Ba4P2O in Cmce | ML-r²SCAN+rVV10 | bulk modulus: 41.5 GPa